Surrogate-model predictions

Compound & Theory & Remark & Work of separation [J/m²] \\
\hline
Pm-3m NdZn(110) on C2/m CuAl(11-2) & surrogate r²SCAN+rVV10 & - & 2.55 \\
CaO$_{2}$(001)/Cs$_{2}$P$_{3}$(001) interface & surrogate r²SCAN+rVV10 & - & 0.34 \\
hexagonal NbN(10$\bar{1}$0)/TiPtSn(100) interface & surrogate r²SCAN+rVV10 & this method failed a lab check: work of separation & 1.61 \\
KH(110)/Bi$_{2}$O$_{2}$Te(112) interface & surrogate r²SCAN+rVV10 & - & 0.78 \\
F-43m SiGe(110) on Cmme Pb2OClF(010) & surrogate r²SCAN+rVV10 & - & 0.74 \\
PdTe(0001)/ZnAs(001) interface & surrogate r²SCAN+rVV10 & this method failed a lab check: work of separation & 1.39 \\
TbMg(110)/LuRh$_{2}$(110) interface & surrogate r²SCAN+rVV10 & - & 3.4 \\
YSe(100)/Ni$_{3}$P(110) interface & surrogate r²SCAN+rVV10 & - & 2.07 \\
PbS(111)/GaAs(111)B interface & surrogate r²SCAN+rVV10 & - & 1.19 \\
C2/m Y2Si2O7(010) on Pmmm KAuO2(001) & surrogate r²SCAN+rVV10 & - & 0.97 \\
TaSi$_{2}$(10$\bar{1}$1)/ScTaO$_{4}$(010) interface & surrogate r²SCAN+rVV10 & this method failed a lab check: work of separation & 1.17 \\
ScPd$_{3}$(110)/ScAl$_{3}$(100) interface & surrogate r²SCAN+rVV10 & - & 4.33 \\
V$_{2}$AlC(0001)/PtAl(110) interface & surrogate r²SCAN+rVV10 & - & 4.12 \\
V$_{8}$N(110)/orthorhombic BaTiO$_{3}$(100) interface & surrogate r²SCAN+rVV10 & this method failed a lab check: work of separation & 2.95 \\
Fm-3m NiSi2(111) on Cmcm FeAl6(001) & surrogate r²SCAN+rVV10 & - & 2.65 \\
CuAl(001)/Rh$_{2}$P(100) interface & surrogate r²SCAN+rVV10 & - & 5.53 \\